Estimates, from a fitted model

For each compound: ML-estimated band gap energy [eV]; ML-estimated characteristic Debye temperature [kelvins]; ML-estimated volume per atom [Å³]; ML-estimated bulk modulus [GPa]
CaInMg2Mn9N9, 1.5 492 11.84 130
Sr2Te3Zn, 2.1 192 32.7 35
SnBiTe3 (R-3), 0.11 156 33.7 35
Br16CsK6La3, 5.2 147 36.0 15
CdAl0.04In3.96P4S, 1.4 273 25.4 65
Cu2ZnSn0.67Ge0.33S4, 1.6 320 19.57 75
Sr5As3IO12, 4.4 351 16.24 73
MgSnTe2, 0.71 198 29.4 33
Tl2Hg2PdBr8, 2.2 106 30.5 17
Y0.1Zn0.9Se, 2.5 260 23.3 61
Pr1.25Ce0.75AlN3 (C2/c, #15), 2.0 429 14.15 140
Cs3Sb2Br1.1I7.9, 2.0 113 44.9 13
Pb0.4Ca0.3Sr0.27Ba0.03MoO4, 3.5 312 14.29 72
MgSb2S4, 1.7 223 24.1 28
TiSnS4 (P2/m), 1.0 281 21.1 40
GaSb0.1As0.9, 1.1 333 23.2 72